These calculated values have been blurred a little, so none is exact.

For magnesium incorporated on aluminum, gallium or indium sites at the interface between In0.5Al0.5As and the In0.5Ga0.5As(001) substrate (1.44 x 10^14 cm^-2), approximate DFT (r2SCAN) gives the segregation energy (from the interior of In0.5Al0.5As) as -0.1 eV.
Here the transition level below conduction band (+1/0) for the oxygen-aluminum pair (ON–AlSi) in disilicon dinitride oxide (Cmc21, orthorhombic) is given by approximate hybrid DFT (HSE06) as 6.3 eV.
Modelling Sn in place of Ge or Si at the interface of Ge on Si(110) (1.59×10¹⁴ per cm²) with approximate hybrid DFT (HSE06), one finds that the segregation energy (from the interior of Ge) is -0.05 eV.
The approximate hybrid DFT (HSE06) data give the transition level below conduction band (+1/0) for Al on Si's site next to interstitial C in 4H-SiC (P63mc) as about 1.49 eV.
We report the approximate DFT (r2SCAN) lowest energy found relative to the nearest pair (charge -2, 5.91 Å apart) for Sn on In's site next to a vacancy of In in zinc-blende InP (F-43m) (remark: Sn_In–v_In can rearrange into a lower defect) as about 0.3 eV.
The value we adopt for the approximate hybrid DFT (HSE06) transition level below conduction band (+2/+1) of chlorine incorporated on the carbon sublattice (ClC) in 4H-silicon carbide (P63mc, hexagonal) is 0.88 eV.
In approximate hybrid DFT (HSE06), the shift of the band offsets (GaP less Si) associated with Sn substituting for Si at the interface between GaP and the Si(001) substrate (1.69 x 10^14 cm^-2) is 0.05 eV.
The approximate DFT (r2SCAN) value of the migration barrier (within the (0 0 1) plane) for migration of the tantalum interstitial in bulk 2H-tungsten disulphide (P63/mmc, hexagonal, neutral charge state, unpaired electrons: 5) (remark: If the spin changes on the way, to 1 unpaired electrons, the barrier in r2SCAN could be as low as 1.19 eV; If the spin changes on the way, to 1 unpaired electrons, the barrier in HSE06 could be as low as 1.63 eV; If the spin changes on the way, to 3 unpaired electrons, the barrier in r2SCAN could be as low as 1.25 eV; If the spin changes on the way, to 3 unpaired electrons, the barrier in HSE06 could be as low as 1.65 eV) is about 1.33 eV.
For the nitrogen-nitrogen pair (N_i–N_i) in m-hafnium dioxide (remark: N_i–N_i(+6) may not be converged), the approximate hybrid DFT (HSE06) metastable transition level above valence band (+6/+5) is about 0.28 eV.
The value we adopt for the approximate DFT (r2SCAN) segregation energy (from the interior of Si) of Be in place of Si at the interface of GaP on Si(001) (0.84×10¹⁴ per cm²) is -1.30 eV.
Note on diffusion of the Al_Zn-V_Zn complex in zinc-blende ZnSe (F-43m, cubic, 1- charge state): migration barrier (in all three dimensions) with approximate DFT (r2SCAN) is 1.55 eV.
Method: approximate DFT (r2SCAN); property: metastable transition level above valence band (-1/-2); structure: N on O's site next to interstitial H in hexagonal La2O3 (P-3m1); value: 2.38 eV.
Next is diffusion of the Si_Ga-V_Ga complex in wurtzite gallium(III) nitride (P63mc, hexagonal, 2- charge state), where approximate hybrid DFT (HSE06) puts the top of the highest hop in which the guest moves at 3.50 eV.
Approximate DFT (r2SCAN) lowest energy found relative to the nearest pair (charge -1, 4.54 Å apart) for F on N's site next to a vacancy of Ga in wurtzite GaN (P63mc): about 1.90 eV.
Our approximate hybrid DFT (HSE06) estimate of the binding energy (positive if they attract) (between neutral defects) for Al on Zn's site next to a vacancy of Zn in wurtzite ZnO (P63mc) is about 2.63 eV.
Method: approximate DFT (r2SCAN); property: binding energy (positive if they attract) (B_Mg(+1) + Ti_Mg(0) → B_Mg–Ti_Mg(+1)); structure: B on Mg's site next to Ti on Mg's site in MgO (Fm-3m) (remark: B_Mg–Ti_Mg can rearrange into a lower defect); value: about 0.6 eV.
This section concerns a hafnium monovacancy (VHf) in hafnon (hafnium orthosilicate), whose metastable transition level above valence band (-1/-2) in approximate PBE0 is about 2.4 eV.
